Approximate values from a learned model for real and hypothetical materials:

La4MgMn2AlZn3 (R3) by ML-r2SCAN => longitudinal acoustic velocity 3.8 km/s
Pd5VAg4 (P4/mmm, no. 123) by ML-r2SCAN => longitudinal acoustic velocity 4.3 km/s
MgB4O7 (Cmcm, no. 63) by ML-r2SCAN => longitudinal acoustic velocity 10.5 km/s
La2Ti3Rh2 (C2/m, no. 12) by ML-r2SCAN => longitudinal acoustic velocity 4.1 km/s
LiAl3Zn3Ga9S2 (P-62m, no. 189) by ML-r2SCAN => longitudinal acoustic velocity 4.3 km/s
CaSrNb2O6 (P4/mmm) by ML-r2SCAN => longitudinal acoustic velocity 7.6 km/s
CaScPTe (R3m, no. 160) by ML-r2SCAN => longitudinal acoustic velocity 5.4 km/s
H14C27N9F5 (Cc, no. 9) by ML-r2SCAN+rVV10 => longitudinal acoustic velocity 3.5 km/s
Y2ZnGa2O7 (Pnnm, no. 58) by ML-r2SCAN+U => longitudinal acoustic velocity 6.5 km/s
In2B2Se7 (C2/c, no. 15) by ML-r2SCAN+rVV10 => longitudinal acoustic velocity 3.0 km/s
C4H20FO4Nb (I41/a, no. 88) by ML-r2SCAN+rVV10 => longitudinal acoustic velocity 3.8 km/s
MgV3(SO4)6 (P1) by ML-r2SCAN+U+rVV10 => longitudinal acoustic velocity 5.8 km/s
V14WAl (P4/mmm, no. 123) by ML-r2SCAN => longitudinal acoustic velocity 5.6 km/s
Al3ZrS4 (P-43m) by ML-r2SCAN+rVV10 => longitudinal acoustic velocity 5.4 km/s
Ba2Ga2Au (Immm, no. 71) by ML-r2SCAN => longitudinal acoustic velocity 2.8 km/s
Hf4PdCu (P4/mmm) by ML-r2SCAN => longitudinal acoustic velocity 4.1 km/s
Y3Mg3Rh2Co (P-62m, no. 189) by ML-r2SCAN => longitudinal acoustic velocity 4.7 km/s
C7H8BBrO3 (P-1, no. 2) by ML-r2SCAN+rVV10 => longitudinal acoustic velocity 3.5 km/s
Y2ZnRh4Ga3 (I4mm, no. 107) by ML-r2SCAN => longitudinal acoustic velocity 4.6 km/s
HfAu6Sn (P4/mmm) by ML-r2SCAN => longitudinal acoustic velocity 3.1 km/s
V2Zn15Pd18Au3 (P21/m, no. 11) by ML-r2SCAN => longitudinal acoustic velocity 4.5 km/s
TiFeRuSi (F-43m) by ML-r2SCAN => longitudinal acoustic velocity 7.6 km/s
Mg2HfIn (P4/mmm) by ML-r2SCAN => longitudinal acoustic velocity 4.5 km/s
Lu5Ag3 (P63/mcm, no. 193) by ML-r2SCAN => longitudinal acoustic velocity 3.1 km/s